Estimates, from a fitted model

Columns: ML-estimated elastic constant C13 [GPa]; ML-estimated shear modulus [GPa]; ML-estimated Debye temperature [K]
ErAsO4 = 94, 62, 440
MgW2 = 112, 86, 326
In0.85Y0.15N = 105, 54, 380
Pr1.86Ca0.14CuO4 = 93, 71, 411
Mg0.03Zn0.97 = 46.3, 41.4, 342
YNi2B1.8S0.2C = 124, 76, 491
GdMn2H11 = 31.3, 33.5, 454
KCoBr3 = 9.3, 7.6, 150
HNi2Al2C = 104, 76, 490
I4/mmm Ho2Ti2Se2O5 = 65, 53, 344
In2Ga5Fe2CuMo10 = 121, 82, 373
Gd3CsSi2O9 = 67, 53, 392
Cs2Te3Se4 = 11.4, 8.8, 135
F = 2.73, 3.52, 157
SnRu2Si2 = 107, 95, 434
I4/mcm Rh5Ge3 = 164, 71, 325
K2.97Rb0.03N = 4.74, 3.83, 156